Estimates for ideal, clean interfaces

trigonal Co2AlSi2 (0001)/4H-CdBr2 (0001) [4H polytype] junction by estimated r²SCAN+rVV10 (remark: this method failed a lab check: work of separation) → work of separation per unit area 0.26 J/m^2
cubic LaPd3 (111)/hexagonal K3Sb (0001) junction by estimated r²SCAN+rVV10 (remark: this method failed a lab check: work of separation) → work of separation per unit area 1.09 J/m^2
tetragonal ZrSiSe (001)/orthorhombic PdSi (011) junction by estimated r²SCAN+rVV10 → work of separation per unit area 0.69 J/m^2
orthorhombic ZrSi (001)/AlB2-type ThNi2 (10-11) junction by estimated r²SCAN+rVV10 → work of separation per unit area 2.99 J/m^2
Sb (0001) deposited on MoB (112) by estimated r²SCAN+rVV10 (remark: this method has passed no lab check, and failed one on pairs that react) → interface separation energy 1.25 J/m^2
monoclinic V2O5 (001)/4H SiC (0001)A junction by estimated r²SCAN+rVV10 → work of separation per unit area 2.17 J/m^2
Fm-3m VN(100) on Fm-3m Yb(100) by estimated r²SCAN+rVV10 → work of separation per unit area 1.67 J/m^2
Na (110) deposited on B-ended Mo2B (001) by estimated r²SCAN+rVV10 (remark: this method has passed no lab check, and failed one on pairs that react) → interface separation energy 1.63 J/m^2
Sr(111) on YTaO4(010) (M′-fergusonite structure) by estimated r²SCAN+rVV10 (remark: this method failed a lab check: a work of adhesion's change between two substrates) → interface separation energy 0.87 J/m^2
FeB-type TiB (210)/body-centered cubic Nb (110) junction by estimated r²SCAN+rVV10 → work of separation per unit area 4.42 J/m^2
Pm-3m ScRh3(110) on Pm-3m CoGa(110) by estimated r²SCAN+rVV10 → work of separation per unit area 4.12 J/m^2
I-42m V3S(101) on P2/c InNbO4(010) by estimated r²SCAN+rVV10 (remark: this method failed a lab check: work of separation) → work of separation per unit area 2.55 J/m^2